All values below are estimates from a machine-learned model of what the named method would give, not calculations or measurements. Some random noise has been added.

Turning to a defect pair in Ge with F at a site normally held by Ge next to one B atom in place of a host Ge atom, the estimated HSE06 binding energy (separated minus paired, all defects neutral) amounts to 0.6 eV.
With estimated r2SCAN+rVV10, the work of adhesion (energy per area to part the interface into relaxed surfaces, leaving the impurity where the energy is lower) for an interface holding 1.3e15 B atoms per square centimetre between Ag(111) and RuO2(101) (rutile structure) (remark: this method has passed no lab check, and failed one on pairs that react) is about 1.2 J/m2.
As for the In(101)/BaWO4(001) (scheelite structure) interface with Si at 1/3 monolayer coverage (remark: not checked against measurements), the work of separation after relaxation with estimated r2SCAN comes out at 0.2 J/m².
The estimated r2SCAN dopant segregation energy (positive if the dopant prefers the semiconductor interior to every interface site) for N on the Si sublattice at an interface site in the Be/Si(110) stack (remark: an idealized interface) is -2.6 eV.
We report the estimated r2SCAN bulk-to-interface transfer energy (dopant energy at the best interface site minus that in the semiconductor) for the Pd interstitial at the interface of Ge(001) with an overlayer of Re (hcp) (remark: an idealized interface) as about -1.75 eV.
If you need the interfacial work of separation for ThO2(111) (fluorite structure) covered first with a sheet density of 8.2e14 F atoms per cm² and then with Ba(110) (remark: not checked against measurements), estimated r2SCAN gives 0.8 J/m².
For interstitial F placed at the NiSi-on-Ge(110) interface (remark: an idealized interface), the best-site segregation energy (interface minus semiconductor interior) at the estimated r2SCAN level of theory is about -1.0 eV.
Turning to the Cl_i defect bound to the vacancy-dopant cluster Ge3V in silicon, the estimated HSE06 trap binding energy (last interstitial only, all species neutral, positive if trapped) amounts to 3.42 eV.
